crystal; functional; remark; work of separation W_sep [J m⁻²]
Cu2ZnSnS4(110) [Pmn21] with a TaC(100) [Fm-3m] overlayer; ML-r2SCAN+rVV10; this method failed a lab check; 0.94
YRh2(100) [Fd-3m] with a Nb3Se4(10-10) [P63/m] overlayer; ML-r2SCAN+rVV10; this method failed a lab check; 2.27
YPt3(111) [Pm-3m] with a BeTe(110) [F-43m] overlayer; ML-r2SCAN+rVV10; this method failed a lab check; 1.90
ZnF2(100) [P42/mnm] with a PdCoO2(0001) [R-3m] overlayer; ML-r2SCAN+rVV10; this method failed a lab check; 1.74
GaN(10-10) [P63mc] with a V(100) [Im-3m] overlayer; ML-r2SCAN+rVV10; this method failed a lab check; 3.35
Pm-3m Ti3AlC(100) on Fm-3m Be2C(111), fit 2; ML-r2SCAN+rVV10; this method failed a lab check; 2.17
ScAl3N4(010) [Cm] [wurtzite (11-20)] with a Na(110) [Im-3m] overlayer; ML-r2SCAN+rVV10; this method failed a lab check; 0.69
BaTiO3(010) [Amm2] with a Mo2GaC(0001) [P63/mmc] overlayer; ML-r2SCAN+rVV10; this method failed a lab check; 1.94
Ru(0001) [P63/mmc] with a LaMg(110) [Pm-3m] overlayer; ML-r2SCAN+rVV10; this method failed a lab check; 3.36
Sb2Se3(100) [Pnma] with an YGe3(010) [Cmcm] overlayer, coincidence cell 2; ML-r2SCAN+rVV10; this method failed a lab check; 1.68
TaAs2(20-1) [C2/m] with a BiVO4(010) [C2/c] overlayer, coincidence cell 2; ML-r2SCAN+rVV10; this method failed a lab check; 0.90
Nb5N6(0001) [P63/mcm] with a ZrO2(110) [Pca21] overlayer; ML-r2SCAN+rVV10; this method failed a lab check; 2.30